- AlAs1−xSbx (x = 0.4375)/GaAs heterostructure (substrate: GaAs(001)): ML-HSE06 with spin–orbit coupling (remark: this method failed a lab check) E_c(GaAs) - E_c(AlAs0.5625Sb0.4375) -0.02 eV
- Mg4Te3Se in Pmn21: ML-r2SCAN+rVV10 modulus of rigidity (G) 13.5 GPa
- trigonal MgAl2C2(0001) grown on orthorhombic AlTaO4(001), fit 2: ML-r2SCAN+rVV10 with HSE06 band edges E_v(MgAl2C2) - E_v(AlTaO4) 3.97 eV
- DyNb5Al2N3 in P-421m: ML-r2SCAN, from the Fermi surface direction-averaged plasma frequency 2.60 eV
- PaZr2 in P6/mmm: ML-r2SCAN+rVV10 E_form 0.06 eV atom⁻¹
- Mn3V2FeIr6 in P-1: ML-DFT (r2SCAN) predicted energy band gap 0.00 eV
- BaSc2Ge3O10 in P21/m: ML-DFT (r2SCAN) (remark: without LO-TO splitting) highest Γ-point phonon frequency 885 cm⁻¹
- CaZr0.5Ge0.5O3/LaScO3 on La0.5Bi0.5InO3(001): an ML model of a dielectric-dependent hybrid with spin–orbit coupling (remark: this method failed a lab check) E_c(LaScO3) - E_c(CaZr0.5Ge0.5O3) 0.48 eV
- V6AlAs (100) surface in Pm-3: ML-DFT (r2SCAN) specific surface energy 2.29 J m-2
- C2Te2F6 in P21/c, interstitial H: an ML model of the study of a defect (r2SCAN+rVV10, against HSE06's band edges) (remark: further charges may be stable) defect formation energy at mid-gap under the most favorable growth conditions 1.16 eV
- Ba3Na2BeCr2H16 in P3m1: ML-DFT (r2SCAN) valence-band hole effective mass 27.5 m₀
- LuAsO4 (lutetium arsenate) in Cmmm, neutral vacant O site, O-rich: ML-DFT (r2SCAN) defect formation energy 3.02 eV
- MnMoOs7C in I4mm: ML-hybrid DFT (HSE06) predicted energy band gap 0.00 eV
- Ca5Se4Te in I4/mmm, at 300 K: ML-r2SCAN+rVV10 isotope-pure lattice thermal conductivity (LTC) 9.6 W/(m K)
- Cu6Au3Ge in P21/m, (001) surface: ML-DFT (r2SCAN) vacuum work function 4.74 eV
- Mg3Al4Si8Bi12Ru9 in P4mm: ML-DFT (PBEsol) E_form -0.26 eV atom⁻¹